Estimates, from a fitted model

# ML-estimated κ_L [W/(m K)]; ML-estimated Debye temperature [K]
Os3Ge0.4P0.6 = 5.7 316
Ru0.89Os0.072Fe0.008Ir0.03As2 = 10.2 444
lanthanum iridium ruthenium antimonide La0.91Ir3RuSb11.97 = 1.92 254
lithium silver phosphide Li2AgP = 1.59 349
iron phosphide FeP3 = 28.1 659
copper indium yttrium telluride CuIn0.2Y0.8Te2 = 0.96 204
Y2S2.96Cr0.04O12 = 2.09 366
Sn1.01Te0.6Se0.4 = 0.99 194